Surrogate-model predictions

[ML-predicted HSE06] monoclinic HfO2, Br on O's site next to F on O's site (remark: shallow levels aren't counted): E_C − ε(+2/0) = 0.78 eV